# Learned estimates of DFT results for real and hypothetical materials (not calculations)

| Crystal | Space group | Functional | Result |
|---|---|---|---|
| RaSr8Ca3Cu9Pb6O30 | P-1 | ML-r2SCAN | effective mass of holes in the c direction 1.81 m_e |
| CuPtBa2 | P2_1/m | ML-r2SCAN | intensity reflection coefficient at 633 nm 43.2 % |
| GaPd3In3 | R-3m | ML-r2SCAN | unscreened free-electron (Drude) plasma energy 6.62 eV |
| CrPd3 | Pm-3m | ML-r2SCAN | g(EF) 1.34 per eV per atom |